These calculated values have been blurred a little, so none is exact.

For a Mg–F defect pair (Mg(In)–F(i)) in cubic In2O3 (remark: Mg_In–F_i can rearrange into a lower defect; F_i can rearrange into a lower defect), approximate PBE0 gives the binding energy for (Mg(In)–F(i)) (q = -2) from Mg(In) (q = -1) + F(i) (q = -1) (energy released on pairing) as about -0.3 eV.
Method: approximate r²SCAN; property: interfacial segregation energy (Si bulk reference); structure: As_Ge or As_Si at the Si0.5Ge0.5/Si(111) interface (0.65×10¹⁴ per cm²) (remark: the alloy is an ordered stand-in); value: about -0.04 eV.
For the interface of β-Ga2O3 with β-Al0.5In0.25Ga1.25O3 on a (001) β-Al0.5In0.25Ga1.25O3 substrate (remark: this method failed a lab check: barrier for holes), the valence band step from β-Al0.5In0.25Ga1.25O3 to β-Ga2O3 expected from approximate dielectric-dependent hybrid + spin-orbit coupling is about -0.16 eV.
With exchange and correlation described by approximate HSE06, the binding energy for (P(Si)–N(i)) (q = 0) from P(Si) (q = +1) + N(i) (q = -1) (energy released on pairing) for a P–N defect pair (P(Si)–N(i)) in 4H-SiC (P6_3mc, hexagonal) (remark: N_i can rearrange into a lower defect) is about 0.94 eV.
Approximate HSE06 interfacial segregation energy (Si bulk reference) for In in place of Ge or Si at the interface of Si on Si0.75Ge0.25(001) (1.66×10¹⁴ per cm²) (remark: the alloy is an ordered stand-in): about -0.24 eV.
If approximate r2SCAN+rVV10 with HSE06 band edges is used for the SrO-terminated SrTiO3 (001) (cubic perovskite structure)–Ta (110) interface (remark: the interface didn't stay intact), the resulting barrier height ΦBn is 0.21 eV.
Checked the approximate r²SCAN [0 0 1] migration barrier for Sb diffusing interstitially in zircon-type HfSiO4 (q = +3) and got 1.81 eV.
The approximate r2SCAN with hybrid band edges data give the hole injection barrier for amorphous Mg1O0.86N0.1 on Si (remark: a learned potential made the glass; this method failed its lab check) as 2.0 eV.
For a C–H defect pair (C(O)–H(i)) in alpha-quartz SiO2 (P3_221, trigonal), we find the approximate r²SCAN binding energy for (C(O)–H(i)) (q = 0) from C(O) (q = -1) + H(i) (q = +1) (energy released on pairing) to be about 4.27 eV.
The approximate HSE06 metastable E_CBM - E(+/0) for a Si–Y defect pair (Si(Al)–Y(Al)) in alpha-Al2O3 (R-3c, rhombohedral) is about 0.8 eV.
The approximate HSE06 prediction for the binding energy for neutral defects (energy released on pairing) of Al on Ga's site next to Sn on Ga's site in wurtzite GaN (P63mc) is -0.6 eV.
Note on V(Mo)-mediated Ga(Mo) diffusion in bcc Mo: solute–vacancy binding energy Eb (Eb > 0 for attraction) with approximate r²SCAN is 0.32 eV.
Note on the interface of Ga0.0625Al0.9375Sb with In0.625Ga0.375As0.4375Sb0.5625 on a (001) GaSb substrate: valence band step from In0.625Ga0.375As0.4375Sb0.5625 to Al0.9375Ga0.0625Sb with approximate HSE06 + spin-orbit coupling is about -0.33 eV.
